compound, space group, system, functional, remark, acceptor ionization energy (0/-) [eV]
SrHf2O5, Cmmm, substitutional Cd on the Sr site (CdSr), ML-r²SCAN with HSE06 band edges, further charges may be stable, 4.48
Na3BiMg2O6, C2/m, vacancy on the Bi sublattice (VBi), ML-DD-RSH-CAM, further charges may be stable, 3.44
ScAlTeO6, P-31c, substitutional F on the Te site (FTe), ML-r²SCAN with HSE06 band edges, further charges may be stable, 2.37
K3Sr3AlP4, P63mc, interstitial P, ML-r²SCAN with HSE06 band edges, further charges may be stable, 0.91
LaSb5O12, R-3m, substitutional N on the O site (NO), ML-HSE06 hybrid DFT, further charges may be stable, 2.12
Ba2TaN3, C2/c, interstitial Ta, ML-HSE06 hybrid DFT, further charges may be stable, 2.67
Ba2LaTaO6, P21/c, K on Ba's site, ML-r²SCAN with HSE06 band edges, further charges may be stable, 0.93
BaNa4Ca3Sb4, P4/nmm, interstitial Sb, ML-HSE06 hybrid DFT, further charges may be stable, 0.77
Ba11Sr4CaO16, P63/mmc, Ba vacancy, ML-r²SCAN with HSE06 band edges, further charges may be stable, 0.48
ZnTiF6, Fm-3m, Se on F's site, ML-r²SCAN with HSE06 band edges, further charges may be stable, 4.45
Na2UTeO7, Imma, vacancy on the O sublattice (VO), ML-HSE06 hybrid DFT, further charges may be stable, 2.84
Be2SnSiAs4, I-4, substitutional Fe on the Sn site (FeSn), ML-HSE06 hybrid DFT, further charges may be stable, 0.05
BiZr31O64, Amm2, Bi-on-Zr antisite defect (BiZr), ML-r²SCAN with HSE06 band edges, further charges may be stable, 0.85
ordered CdTe0.75Se0.25, R3m, substitutional N on the Se site (NSe), ML-r²SCAN+rVV10 with HSE06 band edges, further charges may be stable, 0.05
BaGaF5, P212121, substitutional Te on the F site (TeF), ML-HSE06 hybrid DFT, further charges may be stable, 4.70
Zn2TeSe, P3m1, interstitial Te, ML-r²SCAN+rVV10 with HSE06 band edges, further charges may be stable, 1.20
CsBS6, Pmn21, B-on-Cs antisite defect (BCs), ML-r²SCAN+rVV10 with HSE06 band edges, further charges may be stable, 1.99
AuSeBr, Pnma, vacancy on the Br sublattice (VBr), ML-DD-RSH-CAM, further charges may be stable, 1.36
Be3CrO6, P-421m, O self-interstitial (O_i), ML-HSE06 hybrid DFT, further charges may be stable, 2.69
P3As13, P1, vacancy on the As sublattice (VAs), ML-DD-RSH-CAM, further charges may be stable, 0.36
CuBeGaTe3, Cm, Te vacancy, ML-DD-RSH-CAM, further charges may be stable, 1.10
Al2Sn(BO3)2F2, I41/amd, substitutional In on the Sn site (InSn), ML-HSE06 hybrid DFT, further charges may be stable, 2.35
SrGe2As2, P42mc, vacancy on the Sr sublattice (VSr), ML-HSE06 hybrid DFT, further charges may be stable, 0.01
Li3Al9As6Se4S2, P-1, substitutional Mg on the Al site (MgAl), ML-r²SCAN with HSE06 band edges, further charges may be stable, 0.59
Cu2HgSiSe2S2, Fmm2, substitutional P on the Si site (PSi), ML-HSE06 hybrid DFT, further charges may be stable, 1.35
AuAsS, Pca21, N on S's site, ML-r²SCAN+rVV10 with HSE06 band edges, further charges may be stable, 0.30
Y2O3, Ia-3, substitutional S on the O site (SO), ML-HSE06 hybrid DFT, further charges may be stable, 5.34
MgCdZn2Te4, I-42m, substitutional Li on the Mg site (LiMg), ML-HSE06 hybrid DFT, further charges may be stable, 0.09
GeS2, Fdd2, substitutional Mn on the Ge site (MnGe), ML-r²SCAN+rVV10 with HSE06 band edges, further charges may be stable, 1.71
La3Nd7Sb2O19, P-1, vacancy on the O sublattice (VO), ML-r²SCAN with HSE06 band edges, further charges may be stable; 4f levels left out, 2.76
MgGaAlGeAs4, I-4, substitutional C on the As site (CAs), ML-r²SCAN with HSE06 band edges, further charges may be stable, 0.03
MgSiO3, Pbca, C on O's site, ML-r²SCAN with HSE06 band edges, further charges may be stable, 3.67